| Compound | Space group | Case | Method | Remark | Result |
|---|---|---|---|---|---|
| rhombohedral Hf2CoAl3 | R-3m | - | ML-r²SCAN | - | ΔHf -0.5 eV atom⁻¹ |
| orthorhombic BeCd8Hg3O12 | Cmcm | - | ML-HSE | - | estimated energy gap 0.9 eV |
| TiN(001) on TiAl-terminated Ti3AlC(111) | - | - | ML-r²SCAN+rVV10 | this method failed a lab check | ideal work of separation (W_sep) 2.7 J/m2 |
| Zn0.5625Hg0.4375S/MgSe0.125S0.875 heterostructure, pseudomorphic on GaAs(110) | - | - | ML-HSE06+SOC | this method failed a lab check | band offset VBM(first layer) − VBM(second layer) 1.0 eV |
| LiAsSeS | Pm | - | ML-r²SCAN | - | estimated energy gap 0.4 eV |
| amorphous Sn46Se54 | - | - | ML-r²SCAN+rVV10 | a learned potential made the glass | energy of formation from the elements -0.3 eV atom⁻¹ |
| NiSi2(110)/BeSe(100) interface | - | - | ML-r²SCAN+rVV10 with HSE06 band edges | this method failed a lab check | Ec − EF at the interface 2.0 eV |
| Co7Ge4 | Cm | (010) surface | ML-r²SCAN | - | work function 4.7 eV |
| CdS(10-10) with a TiZn3 overlayer | - | - | ML-r²SCAN with HSE06 band edges | this method failed a lab check | Ec − EF at the interface 0.1 eV |
| monolayer ZrNCl on Cd(10-10) | - | - | ML-r²SCAN+rVV10 | - | work per unit area to rigidly separate the interface 0.3 J/m2 |
| Si38N29H33 glass (ρ = 2.169 g/cm³) | - | - | ML-r²SCAN | a learned potential made the glass | static dielectric constant 6.8 |
| Ir(001) on MgF2(110) (rutile structure) | - | - | ML-r²SCAN+rVV10 with HSE06 band edges | - | Ec − EF at the interface 3.6 eV |
| orthorhombic Dy2ScNbO7 | Imma | Ba-on-Nb substitution (Ba_Nb) | ML-r²SCAN with HSE06 band edges | further charges may be stable; 4f levels left out | trap level Et − Ev (+1/0) 0.7 eV |
| TlAg2Al2 | P4/nmm | - | ML-r²SCAN | - | bulk resistivity at room temperature 15 uOhm cm |
| LiInC | Fddd | - | ML-DD-r²SCANH | - | estimated energy gap 0.5 eV |
| Be3Zn3P4 | Pmm2 | (001) surface, from the bulk band edges | ML-HSE | - | ionization potential 4.6 eV |
| rhombohedral Ga2O3(01-12)/Sr2NI(10-11) interface | - | - | ML-r²SCAN+rVV10 with HSE06 band edges | - | band offset VBM(film) − VBM(substrate) -3.1 eV |
| Ho2CuSi4O12 | P-1 | - | ML-r²SCAN and HSE06 | - | low-frequency dielectric constant 7 |
| P-3m1 La2O2S(0001) on Fm-3m BaF2(110) | - | - | ML-r²SCAN+rVV10 with HSE06 band edges | - | band offset VBM(film) − VBM(substrate) 4.0 eV |
| InCr(PO4)2 | P21/m | - | ML-r²SCAN+U | - | shear modulus 55 GPa |
| Ga12Ge21Si18Se49 glass | - | - | ML-HSE | a learned potential made the glass | estimated bandgap without tail states 2.0 eV |
| monoclinic Sr4PmAl7Te4O24 | C2/c | Al-on-Te antisite defect (Al_Te) | ML-HSE | further charges may be stable; 4f levels left out | acceptor ionization energy (0/-1) 1.4 eV |
| Tl(0001) on KMgF3(110) | - | - | ML-r²SCAN+rVV10 with HSE06 band edges | - | Ec − EF at the interface 2.9 eV |
| 53.8B2O3·46.2TeO2 glass | - | - | ML-r²SCAN with HSE06's shift | a learned potential made the glass; this method failed a lab check | estimated Eg (Tauc) 4.1 eV |